Estimated by a model fitted to DFT

Task: estimate the surrogate HSE06 result for zinc replacing a lanthanum atom beside zinc substituting for lanthanum in rhombohedral LaAlO3 (R-3c).
Answer: fixed-charge binding energy for Zn_La(0) + Zn_La(0) → Zn_La–Zn_La(0) 0.68 eV

Task: estimate the ML-estimated HSE06 result for phosphorus replacing a gallium atom next to scandium substituting for indium in In0.5Ga0.5As, with In and Ga in alternate (001) planes (the real alloy is mostly random).
Answer: reaction energy gain for P_Ga(+2) + Sc_In(0) → P_Ga–Sc_In(+2) 0.01 eV

Task: estimate the ML-HSE06 result for Ti replacing a Si atom beside Sn substituting for Si in 4H-SiC.
Answer: pair binding energy for a Fermi level at the conduction band's bottom -0.01 eV

Q: What does ML-predicted HSE06 give for one W atom in place of a host Mo atom and Br at a site normally held by S on neighbouring sites in bulk 2H-MoS2?
A: The binding energy for E_F pinned at the conduction band's bottom is -0.06 eV.

Task: estimate the ML-HSE06 result for Ag occupying one Al site in the first coordination shell of Hf substituting for Al in sapphire (Al2O3).
Answer: binding energy (positive if they attract) (Ag_Al(-2) + Hf_Al(-1) → Ag_Al–Hf_Al(-3)) -0.03 eV

Q: What does ML-HSE06 give for a complex of aluminum replacing a titanium atom and an arsenic atom occupying an oxygen site in anatase TiO2?
A: The defect-pair binding energy for Al_Ti(-1) + As_O(-1) → Al_Ti–As_O(-2) is 0.15 eV.

Task: estimate the ML-estimated HSE06 result for Fe on the Si sublattice and Li on the Si sublattice on neighbouring sites in sinoite (Si2N2O).
Answer: binding energy (positive if they attract) (Fe_Si(-1) + Li_Si(-2) → Fe_Si–Li_Si(-3)) -0.64 eV

Task: estimate the ML-predicted HSE06 result for carbon on the nitrogen site next to magnesium at a silicon site in β-Si3N4.
Answer: fixed-charge binding energy (q = -2) -0.33 eV

Task: estimate the ML-estimated HSE06 result for a nearest-neighbor pair of a Fe_i interstitial and substitutional Se on the Si sublattice in silicon.
Answer: fixed-charge binding energy for Se_Si(0) + Fe_i(0) → Se_Si–Fe_i(0) 0.57 eV

Q: What does ML-predicted HSE06 give for a vacancy on the N sublattice and Na at an interstitial site side by side in h-BN (P63/mmc)?
A: The binding energy when E_F lies at the valence band's top is -0.57 eV.

Task: estimate the ML-HSE06 result for Be on Sn's site next to a vacancy of O in litharge-type SnO.
Answer: binding energy (positive if they attract) (Fermi level at the valence band's top) 0.47 eV

Task: estimate the ML-HSE06 result for Na on W's site next to interstitial N in 2H-WSe2.
Answer: binding energy (positive if they attract) (Fermi level at the conduction band's bottom) 1.17 eV

Q: What does ML-HSE06 give for a complex of indium in place of one germanium atom and sodium on the germanium site in rutile GeO2?
A: The pair binding energy at total charge +1 is 0.95 eV.

Task: estimate the estimated HSE06 result for a nearest-neighbor pair of interstitial K and substitutional O on the N sublattice in wurtzite AlN.
Answer: binding energy associated with O_N(-1) + K_i(+1) → O_N–K_i(0) 1.43 eV

Task: estimate the surrogate HSE06 result for the nearest-neighbour pair of a vacant Te site and Zr substituting for Cd in zinc-blende CdTe.
Answer: binding energy for Zr_Cd(+2) + v_Te(0) → Zr_Cd–v_Te(+2) 0.32 eV

Task: estimate the ML-predicted HSE06 result for a complex of Al substituting for Ga and N at an O site in β-Ga2O3.
Answer: binding energy (positive if they attract) (Al_Ga(0) + N_O(+4) → Al_Ga–N_O(+4)) -0.55 eV